| compound | symmetry | theory | remark | result |
|---|---|---|---|---|
| magnesium platinum osmium oxide (MgPtOsO₆) | P1, #1 | ML-DFT-r2SCAN | - | isochoric specific heat at 298 K 0.329 J/(g K) |
| Mg-Hf-Bi compound MgHfBi | P4/nmm, #129 | ML-DFT-r2SCAN | - | lowest plasmon 15.0 eV |
| zinc fluoride (ZnF₄) | P2₁2₁2₁, #19 | ML-r2SCAN+U | - | hole mass (along c) 5.9 m_e |
| Sc₄AsSe₂ | Cmcm, #63 | ML-r2SCAN+rVV10 | - | highest phonon frequency 303 cm-1 |
| CuAu (101) on YAlO₃ (001) | - | ML-r2SCAN+rVV10 | this method failed a lab check | work of adhesion (at most twice the metal's surface energy) 1.14 J/m² |
| Ba-La-Au-Co compound BaLaAu₂Co | P4/mmm, #123 | ML-DFT-r2SCAN | - | plasmonic quality −ε1/ε2 at 633 nm 0.19 |
| ZrSiTe | P4/nmm, #129 | ML-DFT-r2SCAN | - | vibrational free energy (600 K) -137 meV/atom |
| MgCoIr2 | P4/mmm | ML-DFT-r2SCAN | - | reflectance (650 nm) 65.1 % |